# Values estimated by a neural network for possibly hypothetical materials (not simulated directly)

Calculations on ThTe(110) [Pm-3m] covered by TiAl(110) [P4/mmm] with ML-r²SCAN+rVV10 yield a work function of TiAl minus that of ThTe of 1.53 eV.